Neural-network predictions for real and hypothetical materials (not simulated directly):

ML-r²SCAN run on Ni3Mo/amorphous ZrO2 interface (remark: a learned potential made the glass) finished: unrelaxed Wad = 2.06 J/m²
ML-r²SCAN run on Na4TaNb3O12 (No. 146) (remark: without LO-TO splitting) finished: maximum zone-center phonon frequency (no LO-TO splitting) = 915 1/cm
ML-HSE run on FrK2ZnAs3 (C2/c) finished: estimated bandgap energy = 1.18 eV
ML-r2SCAN+U run on Cs2PbMnCl6 (No. 8) finished: shear modulus of elasticity = 9.0 GPa
ML-r²SCAN run on VZr4Se8 (No. 166) finished: formation energy per atom = -1.50 eV/atom
ML-DD-RSH-CAM run on Ag3SbS4 (Pmn21), W on Sb's site (remark: further charges may be stable) finished: (1+/0) charge transition level above the VBM = 1.34 eV
ML-r²SCAN run on Ta6ZnGa6IrW10 (Fmm2), (100) surface finished: work function φ = 4.58 eV
ML-r²SCAN run on K4Rb3Zn3HgP5 (No. 194) finished: ε∞ = 5.86
ML-r²SCAN run on LaNi3 on diamond(001) finished: interfacial energy per unit area (γ_int) = 3.20 J/m²
ML-r²SCAN run on Sc3AlN (No. 63), neutral nitrogen vacancy (VN), at the N-rich extreme finished: energy of formation = 4.91 eV
ML-HSE06 on a learned potential's paths run on Zn2GeS4 (No. 148), zinc vacancy hopping, ion charge: 2, path: the easiest finished: migration barrier Em = 0.92 eV
ML-r²SCAN run on Y2Zn5Al3 (C2/m) finished: formation energy per atom = -0.40 eV/atom